compound  space group  method  result
cobalt indium fluoride CoInF$_6$  P$\bar{1}$, no. 2  ML-r2SCAN+U shifted to the HSE06 gap  refractive index at long wavelengths 1.561
La$_4$YCu$_5$ intermetallic  P4/mmm, no. 123  ML-r2SCAN  resistivity times mean free path along best axis 10.7 ×10⁻¹⁶ Ω m²